Output of a DFT surrogate for possibly hypothetical materials (not calculations).

CsLaSe2O6 in C2/c / ML-r2SCAN / electron effective mass: 2.75 m_e
Sm9Sb5O5 in P4/n / ML-r2SCAN / bulk modulus: 80 GPa
Fe7Al in I4/mmm / ML-r2SCAN / mean linear thermal expansion at 300 K: 11.3 ppm/K
ZnMn2P2O8 in C2/c / ML-r2SCAN+U / electron effective mass: 0.49 m_e
C2/m Ni3Sn4(001) on Pnma CaMnO3(001) / ML-r2SCAN+rVV10 (remark: this method failed a lab check) / work of separation: 1.85 J/m²
Rh(001) on CaMoO4(112) (scheelite structure) / ML-r2SCAN+rVV10 with HSE06 band edges / electron barrier: 1.05 eV
In2Ca3O6 in I4/mmm, diffusion of interstitial Ca, ion charge: 2, path: the easiest / ML-HSE06 on a learned potential's paths / migration barrier: 0.50 eV
C5H5Cl2CuNO in P21/c / ML-HSE06 / estimated band gap: 3.17 eV
Cu2InGe in P21/m / ML-r2SCAN / estimated band gap: 0.00 eV
Zr2Cu on 3C-SiC(001) / ML-r2SCAN with HSE06 band edges (remark: this method failed a lab check) / electron barrier: 0.27 eV
Sn21Ni2InSc15Y21 in C2/m / ML-r2SCAN / formation energy: -0.78 eV/atom
SnNi7Sb2 in I4/mmm, (1 1 6) face / ML-PBEsol / work function: 4.68 eV
F-43m BeTe(100) on Pca21 CoAsS(010) / ML-r2SCAN+rVV10 (remark: this method failed a lab check) / work of separation: 1.11 J/m²
LiAgAu2HfTe2S2 in Cmm2 / ML-r2SCAN / electronic permittivity by r2SCAN: 7.60
Bi6InScRa8O23 in R-3 / ML-HSE06 / electronic permittivity: 5.79
Hf3As in R-3c, (0001) face / ML-r2SCAN / surface energy: 1.88 J/m2
VCrRbI6 in P312 / ML-r2SCAN+U+rVV10 / electron effective mass: 4.6 m_e
glassy Sn0.61Zn0.23Mg0.1Ge0.06O1.67 / ML-r2SCAN with HSE06's shift (remark: a learned potential made the glass; this method failed a lab check) / estimated Tauc gap: 2.38 eV
glassy Si0.57Hf0.43OxNy (N/(N+O) = 0.15) / ML-r2SCAN+rVV10 (remark: a learned potential made the glass) / formation energy: -2.93 eV/atom
Mo3In4Zn7Ba2 in P21/m / ML-r2SCAN / estimated band gap: 0.00 eV
CuGdS2 in P21/c, at 300 K / ML-r2SCAN / isotopically pure lattice thermal conductivity: 1.74 W/(m K)
PbSn2N6O18 in C2 / ML-r2SCAN+rVV10 / formation energy: -0.67 eV/atom
CsBI4 in Pnma / ML-r2SCAN (remark: without LO-TO splitting) / highest zone-center phonon: 526 cm-1
Sn7NiPr3 in Amm2 / ML-r2SCAN / plasma frequency: 3.26 eV
Mn in I-43m, dilute limit of Sr doping / ML-r2SCAN / heat of solution from its element: 2.50 eV
glassy Zn0.35Ga0.35Mg0.3O1.175 / ML-r2SCAN+rVV10 (remark: a learned potential made the glass) / formation energy: -2.09 eV/atom
Ge4LiMg5 in P4/m, (1 2 1) face / ML-r2SCAN / adsorption energy of Cl by r2SCAN: -2.03 eV
monolayer tungsten disulfide/copper (100) / ML-r2SCAN+rVV10 with HSE06 band edges (remark: this method failed a lab check) / electron barrier: 0.64 eV
SrP2 in P21/c, C on P's site, in the growth that favours it most / ML-r2SCAN with HSE06 band edges (remark: further charges may be stable) / formation energy with Fermi level in mid gap: 2.28 eV
Rh4MgSc3 in Im-3m / ML-r2SCAN / estimated band gap: 0.00 eV
Zr5Si3 on GaN(0001) / ML-r2SCAN with HSE06 band edges (remark: this method failed a lab check) / electron barrier: 0.41 eV
Tc3AlS2Cl14 in Pca21 / ML-r2SCAN+rVV10 / hole mass: 25.1 m_e